Estimates for ideal, clean interfaces

With ML-estimated r²SCAN+rVV10, we obtain for I-4 Zr3Te(100) on Pa-3 CuS2(100) a work of separation of 4.09 J/m². With ML-estimated r²SCAN+rVV10, we obtain for the InP (110)/HgCdTe2 (100) [zincblende (110)] interface a work of separation of 0.53 J/m². Calculations on the Si (110)/Ba4Sb2O (101) interface with ML-estimated r²SCAN+rVV10 yield a work of separation of 1.4 J/m². Calculations on the FeRh (110)/TaMoN (001) interface with ML-estimated r²SCAN+rVV10 yield a work of separation of 2.2 J/m². Calculations on the PdHg (111)/cubic SrZrO3 (110) interface with ML-estimated r²SCAN+rVV10 (remark: this method failed a lab check: work of separation) yield a work of separation of 0.94 J/m². With ML-estimated r²SCAN+rVV10, we obtain for the TaMoN (001)/InSb (100) interface (remark: this method failed a lab check: work of separation) a work of separation of 0.94 J/m². Calculations on the cubic TaN (100)/ThRh3 (100) interface with ML-estimated r²SCAN+rVV10 yield a work of separation of 4.14 J/m². With ML-estimated r²SCAN+rVV10, we obtain for Fm-3m Fe3Al(100) on R-3m Y2C(10-14) a work of separation of 2.64 J/m². With ML-estimated r²SCAN+rVV10, we obtain for the TiSe2 (0001)/Ca2Pt3O8 (0001) interface (remark: this method failed a lab check: work of separation) a work of separation of 0.58 J/m². Calculations on the ScRh3 (110)/MgSe2 (100) interface with ML-estimated r²SCAN+rVV10 (remark: this method failed a lab check: work of separation) yield a work of separation of 2.52 J/m². With ML-estimated r²SCAN+rVV10, we obtain for Fd-3m YIr2(110) on Fdd2 Au2O3(010) (remark: this method failed a lab check: work of separation) a work of separation of 3.95 J/m². Calculations on P63/mmc Ti2AlN(0001) on Pm-3n Cr3Si(100) with ML-estimated r²SCAN+rVV10 yield a work of separation of 4.92 J/m². With ML-estimated r²SCAN+rVV10, we obtain for the Pb (110)/HfB2 (10-11) interface a work of separation of 1.51 J/m². With ML-estimated r²SCAN+rVV10, we obtain for the SrTl (111)/YPt3 (111) interface a work of separation of 2.72 J/m². Calculations on the RuAl (110)/NaF (100) interface with ML-estimated r²SCAN+rVV10 (remark: this method failed a lab check: work of separation) yield a work of separation of 0.37 J/m². Calculations on the HgPo (100)/ThSe (100) interface with ML-estimated r²SCAN+rVV10 yield a work of separation of 1.74 J/m².